Note: every value here is a machine-learned estimate of the named method's result; none was calculated or measured. Some random noise has been added.

What does estimated HSE06 give for the pair binding energy (energy of the isolated neutral defects minus that of the neutral pair) of silicon containing As on the Si sublattice and substitutional Y on the Si site as nearest neighbours? about 2.2 eV.
The estimated HSE06 result for the overall binding energy of the dopant-decorated vacancy In3SbV in Si (remark: all defects neutral) is 6.3 eV.
Within the estimated HSE06 approximation, the stepwise interstitial binding energy for a cluster of three Ga substituted next to a vacancy in Si (Fd-3m) after capturing the F_i defect (remark: all defects neutral) takes the value about 2.8 eV.
In the estimated HSE06 description of the defect in Si made by adding a single Mo interstitial to a complex of one vacancy and one C on adjoining lattice sites, the incremental binding energy (separate cluster and interstitial minus the combined complex, all neutral) is 4.1 eV.
In the case of SiGe (F-43m) containing interstitial Zr and Cu at a site normally held by Ge as nearest neighbours (remark: all defects neutral), the defect-defect binding energy from estimated HSE06 is 2.34 eV.
For Ge containing an extra Fe atom between lattice sites attached to the vacancy-dopant cluster P3V, the interstitial detachment energy (cost of moving the added interstitial far from the cluster, all species neutral) expected from estimated HSE06 is 4.3 eV.
